Estimated by a model fitted to DFT

[ML-estimated r2SCAN+rVV10] P63/mmc Ti(10-10) on P63mc Ru7B3(10-10): interface separation energy = 6.09 J/m^2
[ML-estimated r2SCAN+rVV10] film of ZrMo2(100) on BaSrTi2O6(110) [perovskite (100)] (remark: this method failed a lab check: work of separation): interface separation energy = 3.16 J/m^2
[ML-estimated r2SCAN+rVV10] Fm-3m Ac(111) on Pm-3m ScAl3(100): interface separation energy = 2.13 J/m^2
[ML-estimated r2SCAN+rVV10] Fm-3m Au(110) on Pnma GdScO3(100) (remark: this method failed a lab check: work of separation): interface separation energy = 1.08 J/m^2